crystal  method  remark  formation energy [eV atom⁻¹]
amorphous Al52Si48 oxynitride with 29% N  ML-r2SCAN  a learned potential made the glass  -2.40
amorphous magnesium strontium oxide (Sr/(Mg+Sr) = 0.35)  ML-r2SCAN  a learned potential made the glass  -2.75
amorphous GeMgOx (Ge:Mg = 84:16)  ML-r2SCAN  a learned potential made the glass  -2.20
amorphous Si0.54Y0.32Ti0.14Ox  ML-r2SCAN  a learned potential made the glass  -3.24
amorphous Si77Ta18Y5 oxynitride with 18% N  ML-r2SCAN  a learned potential made the glass  -2.54
amorphous Al77Sb11Y8Sc4 oxide  ML-r2SCAN  a learned potential made the glass  -3.01
amorphous Si62Al38 oxynitride with 36% N  ML-r2SCAN  a learned potential made the glass  -2.23
amorphous Ge23Te68Se9  ML-r2SCAN+D3  a learned potential made the glass  0.05